ML-r2SCAN predicts that the (10-12) surface of GaTi4N5 (space group P3m1) has a γ_surf of 1.64 J/m².